This document contains no calculations or measurements, only machine-learned estimates of what each named method would give. Some random noise has been added.

If ML-r²SCAN+rVV10 is used for CuZn(110) on Ni2Si(210) with 5.6 B atoms per square nanometre trapped beneath the film (remark: this method has passed no lab check, and failed one on pairs that react), the resulting impurity-modified work of separation is 2.88 J/m².
Checked the ML-r²SCAN+rVV10 work of adhesion (energy per area to part the interface into relaxed surfaces, leaving the impurity where the energy is lower) for the Re(0001)-on-baddeleyite-structured ZrO2(-111) interface carrying 8.3 atoms/nm² of H (remark: this method failed a lab check: a work of adhesion's change between two substrates) and got about 0.8 J/m².
For a complex of an interstitial hafnium atom and substitutional barium in Ge (germanium), the ML-HSE pair binding energy (neutral defects, energy cost of separating the pair) is 2.2 eV.
For Si occupying one Se site directly beside an extra Cl atom on the monolayer in 1L MoSe2, the ML-HSE neutral-pair binding energy is 3.09 eV.
The ML-HSE binding energy (positive if they attract) (between neutral defects) for a nearest-neighbor La_Cu–Nb_Cu pair in dicopper oxide (Pn3̄m) is 1.1 eV.
Here the relaxed separation work for the TiN(001)/TiSi-terminated Ti5Si3(0001) stack with B at 0.43 monolayer coverage between the layers (remark: this method has passed no lab check, and failed one on pairs that react) is given by ML-r²SCAN+rVV10 as 2.75 J/m².
